Machine-learning estimates, not calculations

Calculations on I4/mcm Hf2Si(101) on P63/mmc Sr(10-11) with ML-predicted r²SCAN+rVV10 yield a W$_{sep}$ of 1.54 J/m2.

Calculations on an orthorhombic Co$_2$Si(101)/CrB-type TaB(111) junction with ML-predicted r²SCAN+rVV10 yield a W$_{sep}$ of 5.46 J/m2.

Calculations on a C15 NdPt$_2$(100)/TiO$_2$(112) (I4$_1$/amd) junction with ML-predicted r²SCAN+rVV10 (remark: this method failed a lab check: work of separation) yield a W$_{sep}$ of 2.16 J/m2.

With ML-predicted r²SCAN+rVV10, we obtain for a C15 MgCu$_2$(100)/orthorhombic Cr$_3$C$_2$(001) junction a W$_{sep}$ of 3.09 J/m2.

With ML-predicted r²SCAN+rVV10, we obtain for a tetragonal Nb$_4$O$_5$(201)/trigonal AgScSe$_2$(0001) junction (remark: this method failed a lab check: work of separation) a W$_{sep}$ of 1.23 J/m2.

With ML-predicted r²SCAN+rVV10, we obtain for a mullite-type Bi$_2$Al$_4$O$_9$(100)/antifluorite K$_2$Te(110) junction a W$_{sep}$ of 0.82 J/m2.

With ML-predicted r²SCAN+rVV10, we obtain for Fm-3m MnS(100) on Fm-3m KF(100) a W$_{sep}$ of 0.68 J/m2.

Calculations on a C15 YPt$_2$(111)/cubic CdTe(111)B junction with ML-predicted r²SCAN+rVV10 (remark: this method failed a lab check: work of separation) yield a W$_{sep}$ of 1.91 J/m2.

Calculations on a tetragonal V$_3$B$_2$(100)/cubic ZrRh$_3$(110) junction with ML-predicted r²SCAN+rVV10 yield a W$_{sep}$ of 5.73 J/m2.

Calculations on a hexagonal SrP(10-10)/hexagonal LaSeF(10-10) junction with ML-predicted r²SCAN+rVV10 yield a W$_{sep}$ of 0.92 J/m2.

Calculations on a tetragonal Pt$_3$Ge(112)/orthorhombic CaSc$_2$O$_4$(001) junction with ML-predicted r²SCAN+rVV10 (remark: this method failed a lab check: work of separation) yield a W$_{sep}$ of 1.46 J/m2.

With ML-predicted r²SCAN+rVV10, we obtain for a monoclinic MgWO$_4$(010)/CsCl-type TlCl(100) junction a W$_{sep}$ of 0.18 J/m2.

With ML-predicted r²SCAN+rVV10, we obtain for Ce(001) on TiSi(001) (FeB structure) (remark: this method has passed no lab check, and failed one on pairs that react) a W$_{sep}$ of 2.71 J/m2.

With ML-predicted r²SCAN+rVV10, we obtain for a tetragonal Ti$_2$N(110)/orthorhombic TlF$_3$(010) junction (remark: this method failed a lab check: work of separation) a W$_{sep}$ of 7.58 J/m2.

With ML-predicted r²SCAN+rVV10, we obtain for a tetragonal Ta$_2$Ni(110)/cubic CoSi(100) junction a W$_{sep}$ of 5.09 J/m2.

Calculations on a tetragonal YB$_4$(001)/MoSi2-type TaNi$_2$(001) junction with ML-predicted r²SCAN+rVV10 yield a W$_{sep}$ of 3.99 J/m2.

Calculations on an orthorhombic Pt$_2$Ge$_3$(001)/orthorhombic ZrPtGe(001) junction with ML-predicted r²SCAN+rVV10 yield a W$_{sep}$ of 2.59 J/m2.

Calculations on a rhombohedral NaInS$_2$(10-14)/chalcopyrite CaGeN$_2$(001) junction with ML-predicted r²SCAN+rVV10 yield a W$_{sep}$ of 1.13 J/m2.

With ML-predicted r²SCAN+rVV10, we obtain for a hexagonal TaB$_2$(0001)/rhombohedral MoB$_2$(10-14) junction a W$_{sep}$ of 5.02 J/m2.

With ML-predicted r²SCAN+rVV10, we obtain for a tetragonal Nb$_5$Si$_3$(101)/tetragonal Sn(100) junction a W$_{sep}$ of 2.58 J/m2.

Calculations on P63/mmc Lu(0001) on Im-3m Fe(110) with ML-predicted r²SCAN+rVV10 yield a W$_{sep}$ of 3.92 J/m2.

Calculations on a tetragonal Nb$_4$O$_5$(100)/orthorhombic MgTi$_2$O$_5$(001) junction with ML-predicted r²SCAN+rVV10 (remark: this method failed a lab check: work of separation) yield a W$_{sep}$ of 2.56 J/m2.

Calculations on a tetragonal SnO(001)/tetragonal Ba$_2$CaWO$_6$(001) junction with ML-predicted r²SCAN+rVV10 yield a W$_{sep}$ of 0.38 J/m2.

With ML-predicted r²SCAN+rVV10, we obtain for a fcc Cu(100)/CsCl-type NdHg(110) junction a W$_{sep}$ of 2.39 J/m2.

Calculations on a rock-salt InTe(110)/tetragonal PdHg(110) junction with ML-predicted r²SCAN+rVV10 yield a W$_{sep}$ of 1.37 J/m2.

With ML-predicted r²SCAN+rVV10, we obtain for Pm-3m TbHg(100) on P6/mmm NbB2(11-20) a W$_{sep}$ of 3.5 J/m2.

With ML-predicted r²SCAN+rVV10, we obtain for I4/mmm WSi2(001) on P4/mbm KAlF4(001) (remark: this method failed a lab check: work of separation) a W$_{sep}$ of 0.17 J/m2.

Calculations on Pm-3m HoTl(100) on I4/mcm Nb5Si3(100) with ML-predicted r²SCAN+rVV10 yield a W$_{sep}$ of 3.39 J/m2.

Calculations on an orthorhombic RuSb$_2$(010)/tetragonal CuAlS$_2$(110) junction with ML-predicted r²SCAN+rVV10 yield a W$_{sep}$ of 0.65 J/m2.

Calculations on a C15 YPt$_2$(110)/orthorhombic Sr$_2$SnS$_4$(100) junction with ML-predicted r²SCAN+rVV10 (remark: this method failed a lab check: work of separation) yield a W$_{sep}$ of 1.52 J/m2.

With ML-predicted r²SCAN+rVV10, we obtain for a hcp Os(10-11)/orthorhombic CoGe$_2$(201) junction a W$_{sep}$ of 4.1 J/m2.

Calculations on a tetragonal ZrH$_2$(101)/zircon-type ZrSiO$_4$(100) junction with ML-predicted r²SCAN+rVV10 (remark: this method failed a lab check: work of separation) yield a W$_{sep}$ of 1.27 J/m2.